Machine-learning estimates, not calculations

Within surrogate DFT-HSE06, the (Li$_\text{i}$–Nb$_\text{Ga}$) defect complex in gallium(III) nitride (GaN) is found to have a binding energy (positive if they attract) (Nb_Ga(+1) + Li_i(+1) → Nb_Ga–Li_i(+2)) of -0.29 eV.